Rough figures, taken from calculations and perturbed at random

{"formula": "baddeleyite-type HfO2", "case": "Si–Ta complex (Si(Hf)–Ta(Hf))", "xc": "approximate HSE06", "(+/0) level relative to the valence band maximum [eV]": 4.67}
{"formula": "4H-SiC", "case": "Mg–C complex (Mg(Si)–C(i))", "xc": "approximate HSE06", "remark": "Mg_Si–C_i can rearrange into a lower defect", "(−/2−) level relative to the valence band maximum [eV]": 3}
{"formula": "C", "sg": "Fd-3m", "case": "Ge on C's site next to O on C's site", "xc": "approximate HSE06", "(2+/+) level relative to the valence band maximum [eV]": 0.21}
{"formula": "rutile SnO2", "sg": "P42/mnm", "case": "vacancy–H complex (V(Sn)–H(i))", "xc": "approximate HSE06", "remark": "v_Sn–H_i(+1) can rearrange into a lower defect; the host may rearrange around v_Sn–H_i(+1); the host may rearrange around v_Sn–H_i(0); v_Sn–H_i can rearrange into a lower defect", "(+/0) level relative to the valence band maximum [eV]": 0.86}